According to ML-r2SCAN on a learned potential's paths, aluminum vacancy hopping in Al4Te3O3 (P3_1) (ion charge: 1, path: the easiest) has a migration barrier of 1.2 eV.

At the ML-r2SCAN+rVV10 with HSE06 band edges level, Imma MgB7(001) on R3c BiAlO3(11-20) shows a valence offset (film less substrate) of 2.0 eV.

At the ML-r²SCAN level, VN on 6H-SiC(000-1) shows an interface energy of 0.5 J/m².

At the ML-r²SCAN level, MgSc8S4 (P1) shows a bulk modulus of 71 GPa.

At the ML-r²SCAN level, a (10-14) slab of Fr2LiRh3F12 (R-3m) shows an ionization energy of 5.6 eV.

At the ML-r2SCAN and r2SCAN+rVV10 level, BaCa3Sb2O (I4mm) shows an electronic permittivity of 7.7.

According to ML-r²SCAN, the Al2O3/AuMo interface (remark: a learned potential made the glass) has a unrelaxed work of separation of 0.9 J/m².

According to ML-r²SCAN, a (100) slab of HfFe4Rh (F-43m) has a surface energy of 2.4 J/m².

At the ML-r2SCAN+rVV10 level, SrEr2Te4 (Pnma) shows a hole mass of 0.5 m_e.

At the ML-HSE06 level, Ni3Si (I4/mcm) shows an estimated band gap of 0.0 eV.

According to ML-DD-RSH-CAM, As vacancy in CdAs2 (Pna21) (remark: further charges may be stable) has a transition level above valence band (0/-1) of 0.9 eV.

At the ML-r2SCAN, quasi-harmonic to first order level, BeB2Se4 (I-4) shows a mean linear thermal expansion at 300 K by r2SCAN of 7 10⁻⁶/K.

According to ML-r²SCAN, the TaSn2/Si(001) metal-semiconductor junction, with Ba segregation has an interface energy of 0.8 J/m².

At the ML-r²SCAN level, the (10-2) surface of La4Si2O8PH (P21) shows a surface energy of 0.9 J/m².

At the ML-r²SCAN level, amorphous 73Al2O3–27Bi2O3 (mol%) (remark: a learned potential made the glass) shows a static dielectric constant of 13.

At the ML-r2SCAN+rVV10 level, bilayer Sn2Bi2Te5 (remark: this method failed a lab check) shows a work of separation of 0.32 J/m².

According to ML-r²SCAN, the (20-1) surface of Y6Hf12Al4N9 (C2/m) has a work function of 3.6 eV.

According to ML-r²SCAN, NiTe3Ir3Pd2Rh3 (I4mm) has an estimated band gap of 0.0 eV.

At the ML-r2SCAN with HSE06 band edges level, Rh2Ge on Ge(001) (remark: this method failed a lab check) shows an electron barrier of 0.7 eV.

At the ML-r²SCAN level, CdZn2F6 (P31m) shows a hole mass of 5 m_e.

At the ML-r²SCAN level, Pr2Ni2Ag (Immm) shows a phonon-limited resistivity at 300 K of 48 μΩ cm.

At the ML model of a learned potential level, amorphous Sb30Ge9P6Te55 shows a density of 5.8 g/cm³.

At the ML-HSE06 level, SrAsF6 (Fm-3m) shows an electronic permittivity of 1.9.

At the ML-r²SCAN level, Pb2GeTe2Se2 (P21/m) shows an electronic permittivity by r2SCAN of 13.